| Formula | Symmetry | Case | Functional | VBM depth below vacuum [eV] |
|---|---|---|---|---|
| (1 0 0) C$_{18}$H$_{10}$FeN$_{6}$Ni surface | Pnnm | from the bulk band edges | ML-r2SCAN+rVV10 | 5.06 |
| Sr3NbP3O | Pnma | (011) surface, from the bulk band edges | ML-r2SCAN+rVV10 | 3.90 |
| (0 0 1) Ga$_{2}$AsP surface | I$\bar{4}$2d | from the bulk band edges | ML-hybrid DFT (HSE06) | 5.12 |
| Cd2SeS | I-42d | (110) surface, from the bulk band edges | ML-r2SCAN+rVV10 | 6.11 |